Values estimated by a neural network (not first-principles results).

ML-r²SCAN+U predicts that copper manganite (CuMn₂O₄) (P6₃/m) (T = 300 K) has a percent of heat-carrying phonon scattering due to four-phonon processes of 10.0.
ML-r²SCAN+rVV10 predicts that EuSrMgSbAs (Cmc21) (at 300 K) has a percent of heat-carrying phonon scattering due to four-phonon processes of 6.5.